1. RbBaNpS4 (rubidium barium neptunium sulfide) [I4mm]: ML-r2SCAN+rVV10 mean electron effective mass 4.6 electron masses
2. Ga2Ge2O6(C2O6) [C2/c]: ML-r2SCAN+rVV10 hole mass 8.8 m_e
3. amorphous Mg47Si40Ti13 oxynitride with 28% N: ML-r²SCAN (remark: a learned potential made the glass) estimated gap with tail states 2.48 eV
4. MgB2 [Cmcm]: ML-r²SCAN formation energy -0.07 eV per atom
5. SrGd2O4(001) on a CuAlS2(110) substrate: ML-r2SCAN+rVV10 with HSE06 band edges (remark: 4f levels left out) valence offset (film less substrate) -1.64 eV
6. Cu(111)/TiS3(001) junction: ML-r2SCAN+rVV10 (remark: this method failed a lab check) work of separation 1.28 J/m²
7. a-Mo0.75Cu0.2Ti0.05: ML-r²SCAN (remark: a learned potential made the glass) formation energy 0.31 eV/atom
8. non-crystalline silicon lanthanum oxynitride (Si0.72La0.28O1.724N0.091): ML-r²SCAN (remark: a learned potential made the glass) formation energy -3.03 eV/atom
9. AuNb2S6 [C2/m]: ML-r2SCAN+rVV10 plasma frequency 2.13 eV
10. CsRb2Au3 intermetallic [P4/mmm], (111) surface plane: ML-r²SCAN surface energy 0.22 J/m²
11. Ni3Si on H-terminated diamond(111): ML-r2SCAN with HSE06 band edges (remark: this method failed a lab check) electron barrier 4.77 eV
12. amorphous Hf45Al42Nb13 oxide: ML-r²SCAN (remark: a learned potential made the glass) static dielectric constant 15.5
13. La2Al16Cu [R3m], neutral Cu vacancy, Cu-rich: ML-r²SCAN formation energy 0.66 eV
14. Zr6FeAl2 on CdSe(0001): ML-r²SCAN interface energy -0.70 J/m²
15. RbSiS3 [P-1]: ML-r2SCAN+rVV10 (remark: without LO-TO splitting) highest zone-center phonon frequency 617 cm⁻¹
16. amorphous Ge23As13S26Se38: ML-HSE (remark: a learned potential made the glass) estimated gap without tail states 2.51 eV
17. non-crystalline Se0.43Te0.32As0.16Ta0.09: ML-r2SCAN+rVV10 (remark: a learned potential made the glass) density 5.22 g/cm³
18. Hf4TiSn4GeO16 [Cm], temperature: 300 K: ML-r²SCAN isotopically pure lattice thermal conductivity 2.04 W/(m K)
19. Zr2Bi3O7 (zirconium bismuth oxide) [C2/m]: ML-r2SCAN+rVV10 bulk modulus 84 GPa
20. Al0.5Ga0.5As0.4375Sb0.5625/In0.1875Ga0.8125As on In0.25Ga0.75As(001): ML-HSE06+SOC (remark: this method failed a lab check) hole barrier from the first layer into the second 0.38 eV
21. junction between GaP0.0625As0.9375 and Ga0.875In0.125As, strained to GaAs (001): ML-HSE06+SOC (remark: this method failed a lab check) hole barrier from the first layer into the second -0.08 eV
22. P6/mmm TaB2(0001) on Fm-3m Li2O(111): ML-r2SCAN+rVV10 with HSE06 band edges (remark: this method failed a lab check) electron barrier 5.23 eV
23. BaCd2Sn2Bi2Sb5 [C2/m]: ML-r²SCAN resistivity at 300 K 105 μΩ cm
24. NbPt2 on Si(001), with Ti segregated at the interface: ML-r2SCAN with HSE06 band edges (remark: this method failed a lab check) electron barrier 0.60 eV
25. Hf8Pt5Be11 intermetallic [Pmm2]: ML-r²SCAN formation energy -0.64 eV per atom
26. Ba2Ca6W2S13 (barium calcium tungsten sulfide) [P2_1]: ML-r²SCAN electronic permittivity 6.17
27. Ca3ZnCoO6 (calcium zinc cobalt oxide) [I-43m], vacancy on the calcium sublattice (VCa): ML-HSE (remark: further charges may be stable) transition level above valence band (+1/0) 0.69 eV
28. Gd6Al9PtO23N [C2]: ML-r²SCAN estimated band gap 2.54 eV
29. non-crystalline Se0.5Ga0.36S0.14: ML-r2SCAN+rVV10 (remark: a learned potential made the glass) formation energy -0.55 eV/atom
30. LuAl intermetallic [Pm-3m], (211) surface plane: ML-r²SCAN surface energy 1.40 J/m²
31. amorphous Si89Mg11 oxynitride with 16% N: an ML model of a learned potential density 2.43 g/cm³
32. non-crystalline Te0.55Sb0.26As0.19: an ML model of a learned potential density 5.85 g/cm³